{"compound": "Al", "space_group": "Fm-3m", "system": "dilute Pr solute", "method": "ML-r2SCAN meta-GGA", "impurity solution energy relative to its pure element [eV]": 0.1}
{"compound": "Ga1 Se3 Y4", "space_group": "I4/mmm, No. 139", "method": "ML-r2SCAN meta-GGA", "estimated band-gap energy [eV]": 0.0}